# Output of a DFT surrogate for materials that may not exist

Formula  Symmetry  Functional  Reflectance at 633 nm [%]
Au5Pt4Pd2Ag10Zn3  P-62m  ML-r²SCAN  64.2
Sc-Ag compound ScAg6  P4/nbm  ML-r²SCAN  67.9
MgPtAl2  Cmcm  ML-r²SCAN  66.1
ScOIn5  P4/mmm  ML-r²SCAN  68.5
Ba2MgRh3Bi4  P63/mcm  ML-r2SCAN+rVV10  43.7
Al-In compound Al5In  P-62m  ML-r²SCAN  92.4
zirconium chromium iron carbide (ZrCrFeC2)  I-4m2  ML-r²SCAN  53.0
Ba2In4Ga3Ge  P-4m2  ML-r²SCAN  59.3
SnAl3RuPd4La6  P-6m2  ML-r²SCAN  53.5
lithium magnesium arsenide (Li2MgAs2)  C2/m  ML-r2SCAN+rVV10  31.7
iron boride (Fe5B4)  P63/mmc  ML-r²SCAN  53.4
Mg-Ni-Ga compound Mg3Ni4Ga2  C2/m  ML-r²SCAN  58.5
ScRhO2  Cmcm  ML-r²SCAN  41.8
Nb7VCr6PtC10  Pmmm  ML-r²SCAN  54.6
RuInNb3Ti3La  Pm-3m  ML-r²SCAN  59.8
gallium copper manganese oxide (GaCu3Mn4O12)  C2/m  ML-r2SCAN+U  24.1